# Surrogate-model predictions for known or invented materials (not calculations)

[ML-r2SCAN meta-GGA] Na2CdZn2O4 (C2/m, #12): average electron effective mass = 0.31 m_0
[ML-r2SCAN meta-GGA] Ge3MoO8 (C2/m, #12): average electron effective mass = 2.9 m_0
[ML-HSE06 with spin-orbit coupling where it matters, over all directions] Ag2PdSiS4 (I-42m, #121): average electron effective mass = 0.72 m_0
[ML-r2SCAN meta-GGA] LaHgW2ClO8 (P21/m): average electron effective mass = 2.26 m_0
[ML-r2SCAN+rVV10] C30H22N8O2 (P-1): average electron effective mass = 5.9 m_0
[ML-r2SCAN meta-GGA] Gd2GeMoO8 (I-4, #82): average electron effective mass = 3.0 m_0
[ML-r2SCAN+rVV10] La2Ag3ScTe6 (C2/m, #12): average electron effective mass = 0.86 m_0
[ML-r2SCAN+rVV10, without spin-orbit coupling, over all directions] CaPb3S4 (Cmmm): average electron effective mass = 0.198 m_0
[ML-r2SCAN meta-GGA] NaLiZn3F8 (C2/m, #12): average electron effective mass = 0.54 m_0
[ML-r2SCAN meta-GGA] Rb2YSbS4 (R-3m, #166): average electron effective mass = 0.45 m_0
[ML-r2SCAN meta-GGA] Ra2PbTiO6 (R-3, #148): average electron effective mass = 0.40 m_0
[ML-r2SCAN+rVV10] Cs6Si2OS6 (P21/c): average electron effective mass = 0.48 m_0